Learned estimates of DFT results for materials that may not exist (not first-principles results):

ML-r2SCAN shifted to the HSE06 gap gives Zn2GeSe2S in Cmc21 a predicted absorption threshold measured from the band-gap energy of 0.20 eV.